Estimated by a model fitted to DFT

ML-r²SCAN+rVV10 run on HfN(100)/KH(100) stack (remark: this method failed a lab check: work of separation) finished: work of interfacial separation = 0.71 J/m2
ML-r²SCAN+rVV10 run on P-421m BaTe3(001) on Pca21 CoAsS(010) finished: work of interfacial separation = 0.68 J/m2
ML-r²SCAN+rVV10 run on Pb(111)/SrSn(010) stack finished: work of interfacial separation = 0.85 J/m2
ML-r²SCAN+rVV10 run on Ag(100)/orthorhombic CsPbBr3(010) stack (remark: this method failed a lab check: work of separation) finished: work of interfacial separation = 0.66 J/m2
ML-r²SCAN+rVV10 run on Mg(10-11)/Co2Si(001) stack finished: work of interfacial separation = 2.62 J/m2
ML-r²SCAN+rVV10 run on BaO(100)/GaP(111)B stack finished: work of interfacial separation = 1.24 J/m2
ML-r²SCAN+rVV10 run on CaZrO3(001) covered by Ba(110) (remark: this method failed a lab check: a work of adhesion's change between two substrates) finished: work of separation (WoS) = 0.75 J/m2
ML-r²SCAN+rVV10 run on ScGe(001)/SrZnF4(001) stack (remark: this method failed a lab check: work of separation) finished: work of interfacial separation = 1.23 J/m2
ML-r²SCAN+rVV10 run on WS2(0001)/MgB4(100) stack finished: work of interfacial separation = 0.47 J/m2
ML-r²SCAN+rVV10 run on Ge(100)/SnF4(001) stack finished: work of interfacial separation = 1.29 J/m2
ML-r²SCAN+rVV10 run on TaP(103)/ZrSi2(021) stack finished: work of interfacial separation = 2.07 J/m2
ML-r²SCAN+rVV10 run on rutile-structured GeO2(100) covered by Cd(0001) (remark: this method failed a lab check: a work of adhesion's change between two substrates) finished: work of separation (WoS) = 0.53 J/m2